Machine-learning estimates, not calculations

ML-predicted r2SCAN+rVV10 run on tetragonal ZrSiSe(001)/hexagonal HfB₂(112̄0) interface finished: interfacial work of separation = 1.3 J m⁻²
ML-predicted r2SCAN+rVV10 run on tetragonal InGaP₂(100) [zincblende (110)]/antifluorite K₂Te(111) interface finished: interfacial work of separation = 0.2 J m⁻²
ML-predicted r2SCAN+rVV10 run on cubic ZrRh₃(110)/tetragonal LaCuOS(102) interface (remark: this method failed a lab check: work of separation) finished: interfacial work of separation = 2 J m⁻²
ML-predicted r2SCAN+rVV10 run on Fd-3m LaNi2(111) on P6322 BaAl2O4(0001) (remark: this method failed a lab check: work of separation) finished: interfacial work of separation = 2.5 J m⁻²
ML-predicted r2SCAN+rVV10 run on cubic SrPd₂(100)/rock-salt LiH(100) interface (remark: this method failed a lab check: work of separation) finished: interfacial work of separation = 1.4 J m⁻²
ML-predicted r2SCAN+rVV10 run on fcc Ag(110)/cubic ScAl₃(110) interface finished: interfacial work of separation = 2.8 J m⁻²
ML-predicted r2SCAN+rVV10 run on rhombohedral KNdS₂(0001)/cubic ZnSe(110) interface finished: interfacial work of separation = 0.2 J m⁻²
ML-predicted r2SCAN+rVV10 run on Fm-3m Cu(110) on Cmcm YGe3(001) finished: interfacial work of separation = 2.5 J m⁻²